Estimates, from a fitted model

# ML-estimated atomic volume [Å³]; ML-estimated rigidity [GPa]; ML-estimated enthalpy of formation [eV/atom]
Rb3SbTe3 (No. 198) | 43.7 6.2 -0.90
Rb2Yb4MgSe8 | 27.6 20.1 -1.83
Hg3Ir2O9Rb | 15.51 26.7 -0.80
calcium rhodium fluoride Ca2RhF8 | 13.55 21.4 -3.04
Eu2CoH4Se2O12 | 11.71 25.7 -1.68
samarium nickel iodide Sm7NiI12 | 38.3 10.6 -1.52
TiH4SN2O4 | 10.24 15.5 -1.16
SHg2O5 | 14.15 16.6 -1.08
Nb-Sn compound Nb5Sn3 | 19.17 64 -0.27
NiPbSb6Se12C6H24 | 16.70 7.0 -0.08
Ag2H10C3N10F13 | 11.02 5.9 -0.66
Zn2K2As3H3O12 | 12.86 23.3 -1.64
Pr4GaBr6 (Pbam) | 32.2 13.7 -1.85
SnTeH10C4O2 (Pnma) | 11.93 6.9 -0.28
scandium europium sulfide Sc2EuS4 (No. 227) | 21.7 38.4 -2.27
Na2Ba0.1Eu1.35Ta3O10 | 13.16 73 -3.05
YPZr | 21.3 59 -1.28
potassium iron sulfide K2Fe3S4 | 21.9 15.8 -0.93
Ir2Se9Cl6 | 25.9 9.5 -0.40
BiTeClO3 | 17.82 21.1 -1.20
B6Br3O7F | 16.50 13.3 -2.18
PrSeIO3 | 20.1 20.8 -2.05
Cs3P2N3O9F6 | 16.77 7.0 -1.68
F6H3Cl2O (No. 5) | 13.30 4.98 -0.95